ML estimates for possibly hypothetical materials (not first-principles results):

With ML-r2SCAN meta-GGA, we obtain for Zr₃Co₂PdZnIn₂ [Amm2] an E_f of -0.43 eV atom⁻¹.

Calculations on amorphous Zn₀.₄₈Al₀.₂₇Ga₀.₂₅Ox with ML-r2SCAN+rVV10 (remark: a learned potential made the glass) yield a formation energy per atom (E_form) of -2.16 eV atom⁻¹.

With ML-r2SCAN+rVV10 with HSE06 band edges, we obtain for the Re(10-10)/1L antimonene junction (remark: this method failed a lab check) an n-type Schottky barrier height of 0.99 eV.

With ML-r2SCAN+rVV10, we obtain for the CaHBr homobilayer (remark: this method failed a lab check) a work of separation W_sep of 0.278 J/m^2.

With ML-HSE06 hybrid DFT, we obtain for Na vacancy in Na2O [Fm-3m] (remark: further charges may be stable) an acceptor level (0/-) above E_v of 0.85 eV.

With ML-HSE06 hybrid DFT, we obtain for a substitutional nitrogen impurity at the oxygen site (NO) in Sr₂CuGaO₃S [P4/nmm] (remark: further charges may be stable) an acceptor level (0/-) above E_v of 0.45 eV.

With ML-r2SCAN with HSE06 band edges, we obtain for a substitutional cobalt impurity at the tin site (CoSn) in SnTa(PO₄)₃ [R3c] (under the most favorable growth conditions for the defect) (remark: further charges may be stable) a formation energy with the Fermi level at midgap of 1.20 eV.

With ML-r2SCAN with HSE06 band edges, we obtain for a substitutional boron impurity at the carbon site (BC) in C₃HO₆Tb [Pnma] (remark: further charges may be stable; 4f levels left out) an acceptor level (0/-) above E_v of 2.07 eV.

With ML-HSE06 hybrid DFT, we obtain for ScVGaO₅ [Cmcm] a modulus of elasticity in shear of 65 GPa.

With ML-r2SCAN+rVV10, we obtain for the TiN(100)/1L GaSe junction an unrelaxed work of separation W_sep of 0.59 J/m^2.

With ML-HSE06+SOC, we obtain for the Si₀.₅₉₃₇₅Ge₀.₂₈₁₂₅Sn₀.₁₂₅–AlₓGa₁₋ₓAs (x = 0.6875) heterointerface, pseudomorphic on GaAs(001) (remark: this method failed a lab check) an E_c(Al₀.₆₈₇₅Ga₀.₃₁₂₅As) - E_c(Si₀.₅₉₃₇₅Ge₀.₂₈₁₂₅Sn₀.₁₂₅) of 0.33 eV.

With ML-HSE06 hybrid DFT, we obtain for ZnNiS₂ [Pmn2₁] an estimated bandgap energy of 1.72 eV.